Estimated by a model fitted to DFT

crystal & system & theory & remark & E(+3/+2) − E_VBM [eV] \\
\hline
ferroelectric orthorhombic HfO2 & nearest-neighbour configuration of a single N interstitial and Sn substituting for Hf & ML-estimated HSE06 & shallow levels aren't counted & 1.37 \\